Zn3Ga5H2F17 (#63) was studied in ML-hybrid DFT (HSE06), where its estimated band gap equals 3.85 eV.

Within ML-HSEsol, YP (#216) is found to have an estimated band gap of 2.43 eV.

Co2Dy2F7 (#59) was studied in ML-hybrid DFT (HSE06) (remark: 4f levels left out), where its estimated band gap equals 1.13 eV.

K3Na3Ir2C12N12 (#2) was studied in ML-hybrid DFT (HSE06), where its estimated band gap equals 5.23 eV.